Rough figures, taken from calculations and perturbed at random.

According to approximate hybrid DFT (HSE06), the binding energy of the complex (energy released on pairing) for neutral pair from neutral constituents for Ca on La's site next to interstitial H in rhombohedral LaAlO3 (R-3c) equals 5.48 eV.
The value we adopt for the approximate DFT (r2SCAN) conduction band offset (Si0.75Ge0.25 relative to Si) of the Si0.75Ge0.25/Si(110) interface (remark: the alloy is an ordered stand-in) is -0.21 eV.
Result for migration of the iron interstitial in corundum Al2O3 (2+ charge state) (remark: At the highest saddle the closed shell isn't the lowest electronic state; If the spin changes on the way, to 4 unpaired electrons, the barrier in r2SCAN could be as low as 3.06 eV; If the spin changes on the way, to 4 unpaired electrons, the barrier in HSE06 could be as low as 2.54 eV; If the spin changes on the way, to 2 unpaired electrons, the barrier in r2SCAN in the smaller cell could be as low as 3.61 eV), approximate hybrid DFT (HSE06) level, migration energy along [0 0 1]: about 4.30 eV.
We report the approximate DFT (r2SCAN) rigid work of separation for a crystalline AlRu gate on a-Al2O3, with 4.5 O/nm² at the interface (remark: a learned potential made the glass) as about 1.91 J/m^2.
The approximate r2SCAN+rVV10 with HSE06 band edges conduction band offset (SrNb2O6 relative to SiC) for a film of monoclinic SrNb2O6(010) on SiC(110) [F-43m] is about -0.01 eV.
Applied to a NaTaO3/LaAlxIn1−xO3 (x = 0.5) heterostructure, coherently strained to (001)-oriented LaGaO3 (remark: this method failed a lab check: barrier for electrons), approximate dielectric-dependent hybrid with spin–orbit coupling gives the conduction band offset (LaAl0.5In0.5O3 relative to NaTaO3) as about 2.44 eV.
Method: approximate HSE06 with spin–orbit coupling; property: valence band offset (Al0.75Ga0.25N relative to GaN); structure: Al0.75Ga0.25N/GaN on AlN(0001) (remark: this method failed a lab check: barrier for holes); value: -0.7 eV.
For reference, the approximate r2SCAN+rVV10 with HSE06 band edges Schottky barrier Φ_p for hexagonal GaN(0001)A covered by hexagonal Pd2Si(0001) (remark: this method failed a lab check: a barrier's change between two metals on one substrate) is 1.9 eV.
Here the metastable (0/+1) defect level below the bottom of the conduction band for interstitial lithium adjacent to a silicon-on-hafnium substitution in monoclinic HfO2 is given by approximate hybrid DFT (HSE06) as about 1.74 eV.
Using approximate DFT (r2SCAN), we find that the segregation energy from bulk GaAs for the AlAs/GaAs(001) heterojunction with an interfacial F interstitial (1.56×10¹⁴ atoms/cm²) is about -0.80 eV.
The value we adopt for the approximate DFT (r2SCAN) 3D migration barrier of Pd migration by the interstitial mechanism in Ge (Fd-3m, diamond-cubic, charge 0) is 0.1 eV.
Note that the approximate DFT (r2SCAN) diffusivity activation energy E_A for Ni migration by the vacancy mechanism in Ta (Im-3m, bcc, on Ta's site, paired with a vacancy of Ta) is about 4.3 eV.
The value we adopt for the approximate HSE06 with spin–orbit coupling valence band offset (AlSb relative to In0.5625Ga0.4375As0.375Sb0.625) of an AlSb/In0.5625Ga0.4375As0.375Sb0.625 heterostructure, coherently strained to (001)-oriented GaSb is -0.33 eV.
